These calculated values have been blurred a little, so none is exact

compound, system, functional, remark, result
θ-Al2O3, Hf_Al-Mg_Al pair, approximate HSE06, -, fixed-charge binding energy for Hf_Al(-1) + Mg_Al(-1) → Hf_Al–Mg_Al(-2) -0.71 eV
monoclinic ZrO2, Ca_Zr-N_O complex, approximate HSE06, Ca_Zr–N_O(+5) may not be converged; the host may rearrange around Ca_Zr(0), reaction energy gain for Ca_Zr(0) + N_O(+5) → Ca_Zr–N_O(+5) 1.02 eV